SrPtZnAl (No. 160) / ML-DFT (r2SCAN) / elastic modulus c11 151 GPa
Si₃Sn₂Ge₃Te₈ (No. 31) / ML-r²SCAN+rVV10 / elastic modulus c11 70 GPa
Ni₂RhTe₄ (No. 2) / ML-DFT (r2SCAN) / elastic modulus c11 126 GPa
Sn3IrS (P222) / ML-DFT (r2SCAN) / elastic modulus c11 145 GPa
CaCuGe₂ (No. 42) / ML-DFT (r2SCAN) / elastic modulus c11 127 GPa
TiTe (P63/mmc) / ML-DFT (r2SCAN) / elastic modulus c11 96 GPa
TaNi₂Pd (No. 139) / ML-DFT (r2SCAN) / elastic modulus c11 316 GPa
EuF2 (Fm-3m) / ML-DFT (r2SCAN) / elastic modulus c11 128 GPa
YCrGe (P-62m) / ML-DFT (r2SCAN) / elastic modulus c11 163 GPa
Ba₈NiAu₂ (No. 12) / ML-DFT (r2SCAN) / elastic modulus c11 18 GPa
Pd₂NiIr₃Sb₄ (No. 115) / ML-DFT (r2SCAN) / elastic modulus c11 198 GPa
Mg₂Ni₇Sn₂Ru (No. 139) / ML-DFT (r2SCAN) / elastic modulus c11 209 GPa
BaMn₃O₇ (No. 148) / ML-r²SCAN+U / elastic modulus c11 269 GPa
Ba₃CuSb₂O₉ (No. 194) / ML-r²SCAN+U / elastic modulus c11 195 GPa
Sc3Mn2Ag (P4/mmm) / ML-DFT (r2SCAN) / elastic modulus c11 111 GPa
HfTiAu₄ (No. 123) / ML-DFT (r2SCAN) / elastic modulus c11 188 GPa
PBr₃ (No. 62) / ML-r²SCAN+rVV10 / elastic modulus c11 15 GPa
CrPOS₃ (No. 12) / ML-r²SCAN+rVV10 / elastic modulus c11 126 GPa
Mg₃FeCu₄ (No. 47) / ML-DFT (r2SCAN) / elastic modulus c11 125 GPa
PaTaNb6GeO15 (R3) / ML-DFT (r2SCAN) / elastic modulus c11 223 GPa
La3Sc9Ga4Co16 (I4mm) / ML-DFT (r2SCAN) / elastic modulus c11 172 GPa
HfCo₃ (No. 194) / ML-DFT (r2SCAN) / elastic modulus c11 260 GPa
Sr₂NbVO₆ (No. 14) / ML-r²SCAN+U / elastic modulus c11 285 GPa
Sn₅Sb₁₀Te₁₂P₃ (No. 99) / ML-r²SCAN+rVV10 / elastic modulus c11 73 GPa
In₂NP (No. 122) / ML-r²SCAN+rVV10 / elastic modulus c11 130 GPa
V₂PdSe₂S₄ (No. 12) / ML-r²SCAN+rVV10 / elastic modulus c11 42 GPa
Y5ScZn (Fm-3m) / ML-DFT (r2SCAN) / elastic modulus c11 62 GPa
Pd5Ge (Cm) / ML-DFT (r2SCAN) / elastic modulus c11 229 GPa
Sr₂Ta₂O₇ (No. 12) / ML-DFT (r2SCAN) / elastic modulus c11 132 GPa
Ca2SrSb2 (P-3m1) / ML-r²SCAN+rVV10 / elastic modulus c11 62 GPa
SrLaPd₂Ge₄ (No. 35) / ML-DFT (r2SCAN) / elastic modulus c11 131 GPa
ScGa₂Ru₉ (No. 123) / ML-DFT (r2SCAN) / elastic modulus c11 316 GPa